Estimated by a model fitted to DFT

Crystal & Space group & System & Functional & Binding energy (positive if they attract) (P_O(0) + Li_i(+1) → P_O–Li_i(+1)) [eV] \\
\hline
wurtzite ZnO & P63mc & P on O's site next to interstitial Li & ML-predicted HSE06 & 0.29 \\